compound  space group  functional  remark  result
film of Zr(0001) on HfSiO$_{4}$(101)  -  ML-r2SCAN+rVV10 with HSE06 band edges  -  Schottky barrier Φ$_{n}$ 2.60 eV
a-Ni$_{58}$B$_{24}$Si$_{18}$  -  ML-r2SCAN  a learned potential made the glass  per-atom formation energy -0.26 eV/atom
a-Te$_{35}$Sb$_{34}$Ge$_{31}$  -  ML-r2SCAN+rVV10  a learned potential made the glass  per-atom formation energy 0.09 eV/atom
orthorhombic NaNiPt$_{2}$O$_{4}$  Imma, no. 74  ML-r2SCAN+U  -  shear modulus μ 53 GPa